The following values are all machine-learning estimates of the named functional's results, rather than calculations or measurements. Some random noise has been added.

The short answer is that the estimated hybrid DFT (HSE06) binding energy E_b (positive means attraction) for neutral defects for Na on Si's site next to interstitial B in zinc-blende SiGe (F-43m, an ordered alloy) is about 4.1 eV.
Here the relaxed separation work (lower of the values for leaving the impurity on the film or on the substrate) for Au (111) on NbN (001) (rock salt structure) with an amount of fluorine equivalent to 0.19 ML trapped beneath the film (remark: not checked against measurements) is given by estimated DFT (r2SCAN) as about 0.4 J m-2.
Q: What is the estimated hybrid DFT (HSE06) Eb (> 0 is attractive) for neutral defects for a vacancy of Sn next to Ti on Sn's site in alpha-SnO (P4/nmm)? A: about 0.70 eV.
In the case of Br on a lattice site neighboring Cl on a lattice site in Ge, the pairing energy (energy released on pairing) for neutral defects from estimated hybrid DFT (HSE06) is 2.4 eV.
Our estimated hybrid DFT (HSE06) estimate of the vacancy-dopant cluster binding energy (amount by which the neutral cluster lies below all its isolated neutral parts) for a dopant-vacancy complex of composition BiSb3V in diamond cubic Si (Fd-3m, No. 227) is 6.62 eV.
Property: binding energy (positive if they attract) (between neutral defects); system: a Nb interstitial next to a Co interstitial in tetragonal strontium titanium trioxide; estimated hybrid DFT (HSE06) value: 0.4 eV.
What does estimated DFT (r2SCAN) give for the interfacial work of separation of TiN (001) on V2C (110) (ζ-Fe2N structure) with 1.1e15 hydrogen atoms per square centimetre trapped beneath the film (remark: not checked against measurements)? 1.2 J m-2.
Based on estimated r2SCAN+rVV10, the relaxed work of separation for Ce (001) on Zr-terminated ZrB2 (0001) (aluminium diboride structure) with 4.8 atoms of nitrogen per square nanometre trapped beneath the film (remark: this method has passed no lab check, and failed one on pairs that react) is estimated at 3.1 J m-2.
Entry for the Sc0.9Hf0.1O1.55/Si (001) interface with interstitial niobium (remark: an idealized interface; a learned potential made the glass): estimated DFT (r2SCAN) best-site segregation energy = 0.4 eV.
If you need the pair binding energy (positive = bound) for neutral pair from neutral constituents for the Bᵢ-Mnᵢ complex in Ge, estimated hybrid DFT (HSE06) gives 2.7 eV.
